Machine-learning estimates for real and hypothetical materials (not first-principles results)

[ML-r2SCAN with HSE06 band edges] monoclinic MgSiAsP [Cc, #9], Ge-for-As substitution (remark: further charges may be stable): charge-state transition level (0/-1) referenced to the VBM = 0.91 eV
[ML-r2SCAN+U] BTaTe3 [Pnma]: CBM effective mass = 0.64 mₑ